Estimates for ideal, clean interfaces

| compound | theory | remark | work of separation W_sep [J/m2] |
|---|---|---|---|
| KPrS₂ (101̄4) grown on cubic GeTe (110) | surrogate r2SCAN+rVV10 | - | 0.46 |
| TiAlN₂ (001) [rock salt (100)] grown on InSe (0001) [P6₃/mmc] | surrogate r2SCAN+rVV10 | this method failed a lab check: work of separation | 0.83 |
| Ti (101̄0) grown on Cu₃Al (100) | surrogate r2SCAN+rVV10 | - | 3.65 |
| Pnma LaScO3(001) on Imma MgB7(010) | surrogate r2SCAN+rVV10 | - | 2.16 |
| Hf₂S (0001) grown on TiSe₂ (0001) | surrogate r2SCAN+rVV10 | - | 2.59 |
| Ir₃Si (001) grown on ZrSi₂ (001) | surrogate r2SCAN+rVV10 | - | 4.85 |
| CoPt (100) grown on ZrTe (101̄1) | surrogate r2SCAN+rVV10 | - | 3.86 |
| P-6m2 TaN(10-11) on P42/mnm CrO2(100) | surrogate r2SCAN+rVV10 | - | 3.87 |
| Nb₃Sn (100) grown on Cs (110) | surrogate r2SCAN+rVV10 | - | 0.99 |
| Cr (110)/B-terminated CuAl2-type W₂B (001) interface | surrogate r2SCAN+rVV10 | this method has passed no lab check, and failed one on pairs that react | 4.96 |
| Nb₅Si₃ (100) grown on V₃Sn (100) | surrogate r2SCAN+rVV10 | - | 4.06 |
| Cu₃Au (111)/Ca-terminated orthorhombic perovskite-type CaSnO₃ (010) interface | surrogate r2SCAN+rVV10 | this method failed a lab check: a work of adhesion's change between two substrates | 0.96 |